Machine-learning estimates, not calculations

YMg(110) (Pm-3m)/TiN(100) (Fm-3m)
functional: ML-predicted r²SCAN+rVV10
work of separation per unit area: 1.86 J/m2

P-3m1 SrMg2N2(0001) on R-3m RbTbSe2(0001)
functional: ML-predicted r²SCAN+rVV10
work of separation per unit area: 0.24 J/m2

Ni3S2(01-12) (R32)/MgTe2(110) (Pa-3)
functional: ML-predicted r²SCAN+rVV10
remark: this method failed a lab check: work of separation
work of separation per unit area: 1.14 J/m2

TiGa3(001) (I4/mmm)/TiSe(10-10) (P6_3/mmc)
functional: ML-predicted r²SCAN+rVV10
work of separation per unit area: 1.54 J/m2

P63mc CdBr2(0001) [4H polytype] on I41/amd ZrSiO4(100)
functional: ML-predicted r²SCAN+rVV10
work of separation per unit area: 0.24 J/m2

Fm-3m PbS(100) on Fm-3m AgCl(100)
functional: ML-predicted r²SCAN+rVV10
work of separation per unit area: 0.56 J/m2

PrSF(001) (P4/nmm)/RuAs2(101) (Pnnm)
functional: ML-predicted r²SCAN+rVV10
work of separation per unit area: 0.92 J/m2

TiGa3(001) (I4/mmm)/LuPd(110) (Pm-3m)
functional: ML-predicted r²SCAN+rVV10
work of separation per unit area: 2.45 J/m2

P21/m Ir4Si5(001) on P4/nmm ZrSiSe(001)
functional: ML-predicted r²SCAN+rVV10
work of separation per unit area: 0.83 J/m2

Cmc21 WP2(021) on P41212 TeO2(100)
functional: ML-predicted r²SCAN+rVV10
remark: this method failed a lab check: work of separation
work of separation per unit area: 0.89 J/m2

Co(10-11) (P6_3/mmc)/BaH2(001) (Pnma)
functional: ML-predicted r²SCAN+rVV10
remark: this method failed a lab check: work of separation
work of separation per unit area: 1.49 J/m2

TaAs2(20-1) (C2/m)/NbGe2(10-10) (P6_222)
functional: ML-predicted r²SCAN+rVV10
work of separation per unit area: 2.25 J/m2

P42/n Nb3Si(100) on Pm-3n Nb3Te(100)
functional: ML-predicted r²SCAN+rVV10
work of separation per unit area: 4.63 J/m2

NbTe2(20-1) (C2/m)/Nb(100) (Im-3m)
functional: ML-predicted r²SCAN+rVV10
work of separation per unit area: 2.48 J/m2

TaO2(110) (P4_2/mnm)/NaTmS2(0001) (R-3m)
functional: ML-predicted r²SCAN+rVV10
remark: this method failed a lab check: work of separation
work of separation per unit area: 0.5 J/m2

Bi2MoO6(100) (Pca2_1)/Sr2TiO4(001) (I4/mmm)
functional: ML-predicted r²SCAN+rVV10
work of separation per unit area: 0.89 J/m2

Ti5Si4(001) (P4_12_12)/ScSb(100) (Fm-3m)
functional: ML-predicted r²SCAN+rVV10
work of separation per unit area: 1.87 J/m2

PbTi3O7(100) (P2_1/m)/PbSe(110) (Fm-3m)
functional: ML-predicted r²SCAN+rVV10
work of separation per unit area: 0.58 J/m2

BaGeO3(001) (P2_12_12_1)/LiRhO2(10-14) (R-3m)
functional: ML-predicted r²SCAN+rVV10
work of separation per unit area: 1.21 J/m2

VIr3(110) (Pm-3m)/NaInSe2(10-14) (R-3m)
functional: ML-predicted r²SCAN+rVV10
remark: this method failed a lab check: work of separation
work of separation per unit area: 2.05 J/m2

Nb5Si3(101) (I4/mcm)/Pd(111) (Fm-3m)
functional: ML-predicted r²SCAN+rVV10
work of separation per unit area: 4.58 J/m2

YRh2(111) (Fd-3m)/BeSe(110) (F-43m)
functional: ML-predicted r²SCAN+rVV10
remark: this method failed a lab check: work of separation
work of separation per unit area: 1.53 J/m2

WTe2(001) (Pmn2_1)/GeTe(111) (Fm-3m)
functional: ML-predicted r²SCAN+rVV10
remark: this method failed a lab check: work of separation
work of separation per unit area: 0.3 J/m2

La2GeI2(0001) (R-3m)/La2O3(0001) (P-3m1)
functional: ML-predicted r²SCAN+rVV10
work of separation per unit area: 0.26 J/m2